Predictions of a model fitted to DFT for possibly hypothetical materials (not simulated directly)

Al(111) on NaTaO3(010) (orthorhombic perovskite structure) by ML-r2SCAN+rVV10 with HSE06 band edges → n-type Schottky barrier 0.0 eV
Ca6Zn16C (Im-3m), Zn migration by the interstitial mechanism, path: the easiest by ML-r2SCAN on a learned potential's paths → migration barrier E_m 0.2 eV
ScGe on In2AsP(110) by ML-DFT-r2SCAN → interfacial energy per unit area (γ_int) -0.2 J m-2
H-terminated diamond(110) contacted by AuCu₃ by ML-r2SCAN with HSE06 band edges (remark: this method failed a lab check) → n-type Schottky barrier 4.9 eV
CuAl₃PN₅ (C222₁) by ML-DFT-r2SCAN → r2SCAN electronic dielectric constant 5.1
a-Al₀.₅La₀.₅O₀.₉₁N₀.₃₉ on a Si substrate by ML-r2SCAN with hybrid band edges (remark: a learned potential made the glass; this method failed a lab check) → barrier height for electrons going from Si to Al₀.₅La₀.₅O₀.₉₁N₀.₃₉ 1.3 eV
Sr3Ca6Zn4Pd5 (C2/m) by ML-DFT-PBEsol → ρ(300 K) 28 μΩ·cm
Nb₃SBr₆Cl (P3m1), at 300 K by ML-r2SCAN+rVV10 → isotopically pure κ_ph 5 W/m-K
calcium scandium rhodium silicide (Ca₂ScRh₅Si₂) (P4/mbm) by ML-r2SCAN, quasi-harmonic to first order → mean linear thermal expansion coefficient at 300 K from r2SCAN 10 ppm/K
arsenopyrite iron arsenic sulfide, F incorporated on the S sublattice by ML-r2SCAN with HSE06 band edges (remark: further charges may be stable) → ε(1+/0) − E_v 0.5 eV
amorphous Sb14Ge10Te52S24 by ML-r2SCAN+rVV10 (remark: a learned potential made the glass) → formation energy 0.0 eV/atom
GaAsSb (62.5% Sb)/InAlAs (18.75% In) heterojunction (substrate: In₀.₀₆₂₅Ga₀.₉₃₇₅As(001)) by ML-HSE06 + spin-orbit coupling (remark: this method failed a lab check) → barrier height for holes going from GaAs₀.₃₇₅Sb₀.₆₂₅ to In₀.₁₈₇₅Al₀.₈₁₂₅As 1.2 eV
Cr₂GaCu₄Ge₂C₃ (P6₃/mmc), pair of C_Ga and Ga_C antisite defects, charge: 0 by ML-DFT-r2SCAN → energy cost of swapping two nearby atoms 3.9 eV
amorphous (HfO₂)₀.₇₁₂(TiO₂)₀.₂₄₁(Ta₂O₅)₀.₀₄₇ by ML-DFT-r2SCAN (remark: a learned potential made the glass) → static relative permittivity 21
lanthanum scandium selenide (LaScSe₃) (Pnma) by ML-DFT-r2SCAN (remark: without LO-TO splitting) → highest Γ-point phonon frequency 275 cm^-1
amorphous (Ta₂O₅)₀.₄₉₃(GeO₂)₀.₅₀₇ by ML-r2SCAN+rVV10 (remark: a learned potential made the glass) → Young's modulus 80 GPa
amorphous Zr56Te23N21 oxide by ML-r2SCAN+rVV10 (remark: a learned potential made the glass) → volumetric mass density 5.1 g/cm3
potassium iron phosphide (K₂FeP) (Cmcm), Feᵢ diffusion, ion charge: 1, path: the easiest by ML-HSE06 on a learned potential's paths → migration barrier E_m 0.7 eV
single-layer MoTe₂ on a Ta(111) electrode by ML-r2SCAN+rVV10 → energy per unit area to separate the interface into unrelaxed slabs 1.6 J m-2
scandium platinum oxide (Sc₂Pt₂O₇) (C2/m), (010) surface, from the bulk band edges by ML-DFT-HSE06 → ionization potential 6.6 eV
Pnma SrCaSn(100) on R-3m B(01-12), fit 2 by ML-r2SCAN+rVV10 with HSE06 band edges → barrier height for holes going from SrCaSn to B 0.4 eV
niobium oxide (Nb₁₄O₅) (Pnma), (111) surface by ML-RPBE → energy of hydrogen adsorption with the revised Perdew–Burke–Ernzerhof (RPBE) functional -1.0 eV
orthorhombic Ni₂Si(100)/cubic MgSe(100) interface by ML-r2SCAN+rVV10 (remark: this method failed a lab check) → W_sep 1.5 J m-2
R-3m LiPb(01-12) on R3m Sb2TeSe2(0001) by ML-r2SCAN+rVV10 with HSE06 band edges (remark: this method failed a lab check) → n-type Schottky barrier -0.3 eV
YGa2 on GaP(110) by ML-r2SCAN with HSE06 band edges (remark: this method failed a lab check) → n-type Schottky barrier 1.1 eV
In2MoO3 (P21/c), (11-3) surface by ML-DFT-r2SCAN → work function φ 3.9 eV
Zr₃PN₆ (Cmc2₁) by ML-DFT-PBEsol → ρ(300 K) 68 μΩ·cm
Cs6Rb2Pd (Fm-3m), (211) surface by ML-DFT-r2SCAN → surface energy 0.1 J m-2
single-layer MoS₂ on a Mg(0001) electrode by ML-r2SCAN+rVV10 → energy per unit area to separate the interface into unrelaxed slabs 0.6 J m-2
Sr₂CaHgMo₄O₁₆ (P1̄) by ML-r2SCAN+rVV10 → bulk modulus B 68 GPa
Ge₆OF₁₁ (Cm) by ML-r2SCAN+U → hole effective mass m_h* 5 m₀
amorphous (Al₂O₃)₀.₈₅₂(ZnO)₀.₁₄₈ by ML-r2SCAN+rVV10 (remark: a learned potential made the glass) → formation energy -3.1 eV/atom